Machine-learning estimates, not calculations

Compound; Theory; Remark; Work of separation W_sep [J m-2]
I4/mcm Ta2Si(211) on Pm-3m TbHg(111); estimated r2SCAN+rVV10; -; 2.95
YCo5(0001)/HfSiS(001); estimated r2SCAN+rVV10; -; 1.98
C2/c Cu6Sn5(100) on Im-3m Li(110); estimated r2SCAN+rVV10; -; 1.76
lutetium oxide (100)/barium bromide (100); estimated r2SCAN+rVV10; -; 1.06
titanium diselenide (0001)/ferroelectric orthorhombic zirconia(100); estimated r2SCAN+rVV10; this method failed a lab check: work of separation; 0.3
copper(I) sulfide (100)/Mg2NF(101); estimated r2SCAN+rVV10; -; 0.88
Ti3B4(001)/tin telluride (100); estimated r2SCAN+rVV10; this method failed a lab check: work of separation; 2.13
TaNi3(100)/monoclinic hafnium oxide (10-1); estimated r2SCAN+rVV10; this method failed a lab check: work of separation; 2.07
Mo3B2(100)/holmium monotelluride (100); estimated r2SCAN+rVV10; -; 2.61
tantalum hemicarbide (01-11)/nickel subsulfide (10-11); estimated r2SCAN+rVV10; -; 2.73
HfW2(100)/SrMg2As2(0001); estimated r2SCAN+rVV10; this method failed a lab check: work of separation; 2.65
beryllium telluride (100)/zirconium triselenide (001); estimated r2SCAN+rVV10; -; 0.41
titanium diboride (10-12)/titanium silicon carbide (10-12); estimated r2SCAN+rVV10; -; 4.55
magnesium(10-10)/boron(01-12); estimated r2SCAN+rVV10; this method failed a lab check: work of separation; 2.71
lanthanum phosphate (001) with an yttrium(0001) overlayer; estimated r2SCAN+rVV10; this method failed a lab check: a work of adhesion's change between two substrates; 1.42
nickel germanide (011)/lanthanum fluoride selenide (10-10); estimated r2SCAN+rVV10; this method failed a lab check: work of separation; 0.4
C2/m Gd3BiO3(100) on Pm-3m BaSnO3(100); estimated r2SCAN+rVV10; -; 2.03
zirconium nitride (100)/magnesium tantalate (100); estimated r2SCAN+rVV10; this method failed a lab check: work of separation; 1.29
yttrium phosphate (100)/ScAl3C3(0001); estimated r2SCAN+rVV10; -; 1.66
LiPd(0001)/hexagonal boron nitride (0001); estimated r2SCAN+rVV10; this method failed a lab check: work of separation; 0.56
molybdenum mononitride (0001) with a vanadium(110) overlayer; estimated r2SCAN+rVV10; this method has passed no lab check, and failed one on pairs that react; 6.24
titanium aluminide (101)/silver gallium sulfide (110); estimated r2SCAN+rVV10; this method failed a lab check: work of separation; 2.07
FeNi3(111)/tin selenide (010) (Cmcm); estimated r2SCAN+rVV10; this method failed a lab check: work of separation; 1.62
P63/mmc Ti2AlN(0001) on Fm-3m Cu(100); estimated r2SCAN+rVV10; -; 4.52
titanium monoboride (210)/tetragonal germanium dioxide (100); estimated r2SCAN+rVV10; this method failed a lab check: work of separation; 2.72
Nb3Al2C(100)/zirconium monosulfide (001); estimated r2SCAN+rVV10; -; 2.24
CoPt(001)/copper gallium telluride (103); estimated r2SCAN+rVV10; this method failed a lab check: work of separation; 2.59
niobium diselenide (0001)/bismuth(0001); estimated r2SCAN+rVV10; -; 0.52
hexagonal cobalt(10-10)/Ba2NF(10-14); estimated r2SCAN+rVV10; this method failed a lab check: work of separation; 2.07
P4/mmm TiAlN2(001) [rock salt (100)] on Pnnm PtO2(110); estimated r2SCAN+rVV10; this method failed a lab check: work of separation; 4.55
potassium peroxide (110)/platinum(II) sulfide (110); estimated r2SCAN+rVV10; -; 1.38
calcium oxide (110) with a hafnium(0001) overlayer; estimated r2SCAN+rVV10; this method failed a lab check: a work of adhesion's change between two substrates; 2.14